Approximate values from a learned model for materials that may not exist (not calculations):

According to ML-r²SCAN+rVV10, the NbAs (001)/Ge (100) interface (remark: this method failed a lab check) has a separation work of 3.17 J/m2. At the ML-r²SCAN level, a neutral Ni monovacancy (VNi) in Ni5Tl3 [Cmcm, #63] (Ni-rich chemical potentials) shows a formation enthalpy of -0.11 eV. According to ML-GGA-PBEsol, Ta7VSi4C2 [P-3c1] has an electron-phonon resistivity at 300 K of 47 μΩ cm. According to ML-HSE06 + SOC, the In0.6875Ga0.3125As0.5625Sb0.4375/In0.875Ga0.125As0.5625P0.4375 heterojunction grown on InP(001) (remark: this method failed a lab check) has a conduction band step from the first layer to the second layer of -0.10 eV. According to ML-r²SCAN, a neutral B monovacancy (VB) in SrB2Te4O16 [P-1, #2] (B-rich chemical potentials) has a formation enthalpy of 9.44 eV. At the ML-HSE06 + SOC level, the In0.8125Ga0.1875As/Al0.6875Ga0.3125As0.5Sb0.5 heterojunction grown on GaSb(001) (remark: this method failed a lab check) shows a conduction band step from the first layer to the second layer of 1.10 eV. According to ML-DD-RSH-CAM, substitutional Sb on the As site (SbAs) in AgAl3As2Se2 [P-4m2, #115] (remark: further charges may be stable) has a (0/−) CTL above the VBM of 2.11 eV. At the ML-r²SCAN level, Ba2Al(SiO3)F5 [P21/c, #14] shows a high-frequency relative permittivity of 2.52.